Output of a DFT surrogate for real and hypothetical materials (not first-principles results)

ML-r²SCAN gives Al15Fe3NiRh26Au [P-42m] a predicted bandgap of 0.00 eV.

ML-r²SCAN gives Ba4PbO6 [R-3c] a predicted bandgap of 2.37 eV.